Estimates, from a fitted model

For each compound: ML-estimated highest phonon frequency [cm⁻¹]; ML-estimated thermal conductivity [W/m·K]
LiAg3W2O6 793, 2.24
Gd3Bi13S24 292, 0.68
Ag3S2 298, 0.460
MgTaPrO5 826, 2.17
ZnH4Pb2Cl2O4 2630, 0.85
AgLiN2 1353, 10.4
Sm2SrP2O8F2 1072, 1.65
Cl9K2Mn 375, 0.81
ordered Zn3In0.5Ga0.5Sb3 217, 2.59
KLi3(PtO3)2 615, 3.95
IrSiTe3 449, 2.60
V2AlN (P63/mmc) 620, 27.8
Fe3H24Li6Se4N6 2541, 1.66
IrMoMnO7 939, 3.96
I6Rb2W 191, 0.63
Fe2GeS4 421, 2.12
Ta2HfO7 941, 3.24
Eu3BaO3 276, 1.37
PdCl 324, 5.7
Tl3AlNa4I4Br12 282, 0.303
CaGaO2 648, 6.2
Ca3Nb2O9Zn 811, 1.85
Cu2GaCa 246, 47.0
CuTlVO4 913, 1.56
RbFe3Se2O6F6 859, 2.12
GeZr0.995O0.005 277, 13.8
VTbSe4 321, 1.56
Zn2KF5 559, 2.50
CuB6I6 1090, 2.07
FeO7VW 1012, 2.44
DySbSe 192, 10.4
WS2F2 713, 2.65